Output of a DFT surrogate for known or invented materials (not first-principles results):

cubic RuAl(110) on an orthorhombic CaSnO3(010) substrate
functional: ML-r²SCAN+rVV10 with HSE06 band edges
remark: this method failed a lab check
Schottky barrier Φn: 1.0 eV

Yb3Si5 on 6H-SiC(000-1)
functional: ML-r²SCAN with HSE06 band edges
remark: this method failed a lab check
Schottky barrier Φn: 1.9 eV

monoclinic Y2Te2S(100) (space group C2/m)
functional: ML-r²SCAN+rVV10
γ_surf: 0.5 J/m^2

TlTiPO6 (space group I23)
functional: ML-HSE06 hybrid DFT
predicted energy gap: 2.9 eV

trigonal Cu8N(10-10) (space group P-3m1)
functional: ML-r²SCAN+rVV10
workfunction: 4.7 eV

orthorhombic Ba3Ca6Sn3P4N8(101) (space group Pnma)
functional: ML-r²SCAN+rVV10
γ_surf: 1.0 J/m^2

rhombohedral Hf2SnP (space group R3m)
functional: ML-r2SCAN meta-GGA
plasma energy ħω_p: 4.5 eV

monoclinic Ba2YbMoO6 (space group Cm)
functional: ML-r²SCAN+U
electron effective mass m*: 4 m0

monoclinic K2Mn6O13 (space group C2/m)
functional: ML-HSE06 hybrid DFT
high-frequency dielectric constant ε∞: 4.9

Sc2O2S (space group P-3m1), interstitial S, in the growth that favours it most
functional: ML-r²SCAN with HSE06 band edges
remark: further charges may be stable
defect formation enthalpy with the Fermi energy at midgap: 4.2 eV

rhombohedral CsRhS2(20-25) (space group R-3m)
functional: ML-r²SCAN+rVV10
γ_surf: 0.6 J/m^2

a-Zr0.44Ta0.35Ge0.21O2.17
functional: ML-r2SCAN meta-GGA
remark: a learned potential made the glass
DC dielectric constant: 17